Surrogate-model predictions

compound, theory, remark, result
Pt₆Si₅(001)/Co₂Al₉(101), ML-r2SCAN+rVV10, -, separation work 3.38 J/m2
NbPd₃(101)/MgPd(111), ML-r2SCAN+rVV10, -, separation work 3.67 J/m2
tetragonal YSi₂(001)/SrMoO₄(001), ML-r2SCAN+rVV10, this method failed a lab check: work of separation, separation work 0.53 J/m2
Pbcn Mo2C(111) on P63mc AlN(10-10), ML-r2SCAN+rVV10, this method failed a lab check: work of separation, separation work 2.44 J/m2
Hf₃AlN(021)/β-W(100), ML-r2SCAN+rVV10, -, separation work 5.24 J/m2
K₂S(111)/Bi₂Te₂Se(0001), ML-r2SCAN+rVV10, -, separation work 0.23 J/m2
BaNbO₃(100)/Cu₂HgSiTe₄(001), ML-r2SCAN+rVV10, this method failed a lab check: work of separation, separation work 1.04 J/m2
K₂Se(110)/SnTe(110), ML-r2SCAN+rVV10, -, separation work 0.46 J/m2
PbWO₄(101) with an Ag(111) overlayer, ML-r2SCAN+rVV10, this method failed a lab check: a work of adhesion's change between two substrates, ideal work of separation (W_sep) 0.54 J/m2
CuS₂(100)/Ni₃Sn₄(100), ML-r2SCAN+rVV10, -, separation work 1.83 J/m2
MgF₂(110)/MgB₇(011), ML-r2SCAN+rVV10, -, separation work 1.17 J/m2
Fd-3m LaNi2(110) on Pm-3m HoTl(100), ML-r2SCAN+rVV10, -, separation work 2.87 J/m2